compound & theory & remark & n-type SBH [eV] \\
\hline
HfGa2 on α-Ga2O3(0001) & ML-r2SCAN with HSE06 band edges & this method failed a lab check & 0.2 \\
AlGaN$_{2}$(10$\bar{1}$0) contacted by Lu$_{5}$Si$_{3}$ & ML-r2SCAN with HSE06 band edges & this method failed a lab check & 1.5 \\
AlN(000$\bar{1}$) contacted by Ta & ML-r2SCAN with HSE06 band edges & this method failed a lab check & 1.7 \\
AlGaN$_{2}$(10$\bar{1}$0) contacted by YNi$_{3}$ & ML-r2SCAN with HSE06 band edges & this method failed a lab check & 2.1 \\
GaN(000$\bar{1}$) contacted by ErGa$_{2}$ & ML-r2SCAN with HSE06 band edges & this method failed a lab check; 4f levels left out & 0.7 \\
ScGa2 on Si(111) & ML-r2SCAN with HSE06 band edges & this method failed a lab check & 0.2 \\
Ca2In on N-terminated diamond(111) & ML-r2SCAN with HSE06 band edges & this method failed a lab check & 0.9 \\
β-Ga$_{2}$O$_{3}$(100) contacted by WB & ML-r2SCAN with HSE06 band edges & this method failed a lab check & 0.4 \\